Output of a DFT surrogate for known or invented materials:

At the ML-PBEsol level, ZnHf2C (space group P6_3/mmc, #194) shows an electron-phonon resistivity at 300 K of 34.6 uOhm cm.

According to ML-r2SCAN+rVV10 with HSE06 band edges, Mg on In's site in In3AsSe6 (space group P-1) (remark: further charges may be stable) has a (0/−1) acceptor level above the valence band of 0.20 eV.

According to ML-PBEsol, PtY4PSe2 (space group P2/m, #10) has an electron-phonon resistivity at 300 K of 62 uOhm cm.

At the ML model of a dielectric-dependent hybrid + spin-orbit coupling level, β-Al1.25Ga0.75O3/β-Al1.5In0.25Ga0.25O3 on β-Al2O3(001) (remark: this method failed a lab check) shows a conduction band offset (β-Al1.5In0.25Ga0.25O3 relative to β-Al1.25Ga0.75O3) of -0.34 eV.

According to ML-r2SCAN, the (112) surface plane of tetragonal MoNd2O6 (space group I4_1/acd, #142) (from the bulk band edges) (remark: 4f levels left out) has an ionisation energy of 6.15 eV.

According to ML-r2SCAN, the (210) surface plane of Li5Sb3 (space group Pnma, #62) has a WF of 3.95 eV.

According to ML-r2SCAN+rVV10 with HSE06 band edges, P6/mmm NbB2(10-11) on Fdd2 PtF4(110) (remark: this method failed a lab check) has an Ec − EF at the interface of 1.38 eV.

At the ML-r2SCAN level, Ga2LaY (space group Pmma, #51) shows a plasma frequency ωp of 3.03 eV.

At the ML-r2SCAN with HSE06 band edges level, ZrOs on BAs(001) (remark: this method failed a lab check) shows an Ec − EF at the interface of 1.07 eV.

At the ML-r2SCAN with HSE06 band edges level, La on Sr's site in Sr2InTaO6 (space group C2/m) (in the growth that favours it most) (remark: further charges may be stable) shows a formation energy for EF in the middle of the band gap of -0.59 eV.

At the ML-r2SCAN with hybrid band edges level, the single-layer molybdenum disulfide–a-Zr0.9Dy0.1O1.95 interface (remark: a learned potential made the glass; this method failed a lab check; 4f levels left out) shows a conduction band discontinuity (Zr0.9Dy0.1O1.95 relative to MoS2) of 2.06 eV.

At the ML-r2SCAN+rVV10 level, a neutral V_Cu center in MnCu2Te6 (space group P-31m, #162) (Cu-rich) shows a defect formation enthalpy ΔHf of 0.71 eV.

At the ML-r2SCAN level, Ag3Nb3Ti3Ge2O19 (space group C2, #5) shows a static εr of 41.5.

According to ML-r2SCAN, a single As ↔ Sn site swap in Sn5SrAs4 (space group P2/m, #10) (charge: 0) has a site-exchange energy for two neighboring atoms of 0.78 eV.

At the ML-HSE06 on a learned potential's paths level, Mn migration by the vacancy mechanism in Co2MnO6 (space group Cmce) (charge: 2, path: the easiest) shows a migration energy barrier of 2.29 eV.

According to ML-r2SCAN, a neutral V_Rb center in rubidium hexafluorosilicate (Rb2SiF6) (space group P4_2/mnm, #136) (Rb-rich) has a defect formation enthalpy ΔHf of 7.77 eV.